Surrogate-model predictions

With estimated r2SCAN+rVV10, we obtain for LaPt2 (111) on top of Hf3Al3C5 (0001) a work per unit area to separate the interface into two free surfaces of 3.28 J m⁻².
With estimated r2SCAN+rVV10, we obtain for Zr2InN (0001) on top of monoclinic alumina (100) (remark: this method failed a lab check: work of separation) a work per unit area to separate the interface into two free surfaces of 1.37 J m⁻².
Calculations on tetrapalladium sulfide (100) on top of tantalum(V) nitride (001) with estimated r2SCAN+rVV10 (remark: this method failed a lab check: work of separation) yield a work per unit area to separate the interface into two free surfaces of 2.35 J m⁻².
With estimated r2SCAN+rVV10, we obtain for YRh2 (110) on top of titanium diboride (10-11) a work per unit area to separate the interface into two free surfaces of 3.92 J m⁻².
Calculations on Ta2Ni (211) on top of Pt2B (0001) with estimated r2SCAN+rVV10 yield a work per unit area to separate the interface into two free surfaces of 4.88 J m⁻².
Calculations on Mo3B2 (201) on top of tantalum diboride (10-11) with estimated r2SCAN+rVV10 yield a work per unit area to separate the interface into two free surfaces of 4.28 J m⁻².
With estimated r2SCAN+rVV10, we obtain for molybdenum disilicide (110) on top of potassium tetrachloropalladate(II) (111) (remark: this method failed a lab check: work of separation) a work per unit area to separate the interface into two free surfaces of 1.4 J m⁻².
Calculations on thorium monotelluride (110) on top of perovskite calcium stannate (001) with estimated r2SCAN+rVV10 (remark: this method failed a lab check: work of separation) yield a work per unit area to separate the interface into two free surfaces of 4.03 J m⁻².
With estimated r2SCAN+rVV10, we obtain for Fm-3m Rh2P(111) on I4/mmm SrGa4(101) a work per unit area to separate the interface into two free surfaces of 2.33 J m⁻².
With estimated r2SCAN+rVV10, we obtain for Ca3SnO (110) on top of LiAlSi (110) a work per unit area to separate the interface into two free surfaces of 0.96 J m⁻².
Calculations on Ti6Ge5 (010) on top of hafnium dodecaboride (100) with estimated r2SCAN+rVV10 yield a work per unit area to separate the interface into two free surfaces of 3.44 J m⁻².
Calculations on tantalum (111) on top of La2BiO2 (103) with estimated r2SCAN+rVV10 yield a work per unit area to separate the interface into two free surfaces of 2.14 J m⁻².
Calculations on indium nitride (10-10) on top of hexagonal gallium nitride (11-20) with estimated r2SCAN+rVV10 yield a work per unit area to separate the interface into two free surfaces of 1.98 J m⁻².
Calculations on Fm-3m RbBr(100) on R-3m Ba3V2O8(0001) with estimated r2SCAN+rVV10 yield a work per unit area to separate the interface into two free surfaces of 0.42 J m⁻².
Calculations on rhodium (111) on top of Pt2B (0001) with estimated r2SCAN+rVV10 yield a work per unit area to separate the interface into two free surfaces of 4.12 J m⁻².
With estimated r2SCAN+rVV10, we obtain for Fd-3m YPt2(110) on I4/m Zr5Te4(100) a work per unit area to separate the interface into two free surfaces of 1.4 J m⁻².
Calculations on strontium cyanamide (01-12) on top of SiGe (110) with estimated r2SCAN+rVV10 yield a work per unit area to separate the interface into two free surfaces of 1.23 J m⁻².
Calculations on indium arsenide (100) on top of cubic cadmium sulfide (110) with estimated r2SCAN+rVV10 yield a work per unit area to separate the interface into two free surfaces of 0.73 J m⁻².
Calculations on LaCd (100) on top of silicon (111) with estimated r2SCAN+rVV10 (remark: this method failed a lab check: work of separation) yield a work per unit area to separate the interface into two free surfaces of 3.12 J m⁻².
With estimated r2SCAN+rVV10, we obtain for Ti5Te4 (100) on top of cesium dichloroiodide (10-11) (remark: this method failed a lab check: work of separation) a work per unit area to separate the interface into two free surfaces of 1.65 J m⁻².
Calculations on tantalum nitride (11-20) (P-62m) on top of Cu2HgSiTe4 (001) with estimated r2SCAN+rVV10 (remark: this method failed a lab check: work of separation) yield a work per unit area to separate the interface into two free surfaces of 0.8 J m⁻².
With estimated r2SCAN+rVV10, we obtain for ruthenium (0001) on top of strontium chloride (111) (remark: this method failed a lab check: work of separation) a work per unit area to separate the interface into two free surfaces of 0.62 J m⁻².
Calculations on bismuth (0001) on top of titanium carbide (100) with estimated r2SCAN+rVV10 yield a work per unit area to separate the interface into two free surfaces of 0.62 J m⁻².
Calculations on molybdenum disilicide (110) on top of indium monoselenide (0001) (P-6m2) with estimated r2SCAN+rVV10 (remark: this method failed a lab check: work of separation) yield a work per unit area to separate the interface into two free surfaces of 0.62 J m⁻².
With estimated r2SCAN+rVV10, we obtain for barium sulfide (100) on top of lead chlorofluoride (001) a work per unit area to separate the interface into two free surfaces of 0.31 J m⁻².
Calculations on SRO (010) on top of PtIn2 (111) with estimated r2SCAN+rVV10 yield a work per unit area to separate the interface into two free surfaces of 1.75 J m⁻².
Calculations on aluminum (100) on top of Zr5Te4 (110) with estimated r2SCAN+rVV10 yield a work per unit area to separate the interface into two free surfaces of 1.12 J m⁻².
Calculations on P4/mbm Nb3Si2(100) on Fm-3m Rb2PtCl6(100) with estimated r2SCAN+rVV10 (remark: this method failed a lab check: work of separation) yield a work per unit area to separate the interface into two free surfaces of 1.77 J m⁻².
With estimated r2SCAN+rVV10, we obtain for Im-3m K(110) on Fm-3m Al(110) a work per unit area to separate the interface into two free surfaces of 0.79 J m⁻².
With estimated r2SCAN+rVV10, we obtain for strontium orthotitanate (110) on top of SrAs (10-10) a work per unit area to separate the interface into two free surfaces of 1.2 J m⁻².
Calculations on Pm-3m LaCd(111) on I4/mcm CoSn2(100) with estimated r2SCAN+rVV10 yield a work per unit area to separate the interface into two free surfaces of 2.59 J m⁻².
Calculations on Co(0001) on HfSi(111) (FeB structure) with estimated r2SCAN+rVV10 (remark: this method has passed no lab check, and failed one on pairs that react) yield a reversible work per unit area to separate the interface into two free surfaces of 3.64 J m⁻².